Estimates for ideal, clean interfaces

| crystal | functional | work of separation [J/m²] |
|---|---|---|
| CdP<sub>2</sub>(010) covered by SnTe(100) | estimated r²SCAN+rVV10 | 0.55 |